Machine-learning estimates, not calculations

| Formula | System | Functional | Remark | Result |
|---|---|---|---|---|
| 4H-SiC | defect pair of substitutional germanium on the carbon site and substitutional vanadium on the silicon site | surrogate hybrid DFT (HSE06) | shallow levels aren't counted | transition level above valence band (0/-1) 2.18 eV |
| ferroelectric orthorhombic HfO₂ | defect pair of substitutional silicon on the hafnium site and a chromium interstitial defect | ML-estimated hybrid DFT (HSE06) | shallow levels aren't counted | transition level above valence band (-1/-2) 4.91 eV |
| Si-I | defect pair of a phosphorus substitutional and a vanadium interstitial defect | ML-estimated hybrid DFT (HSE06) | shallow levels aren't counted | transition level above valence band (+1/0) 0.82 eV |